Surrogate-model predictions

SiC (P6$_{3}$mc), arsenic–vacancy pair moving on the carbon sublattice, 4H, q = +1 / ML-predicted r²SCAN / migration barrier 5.13 eV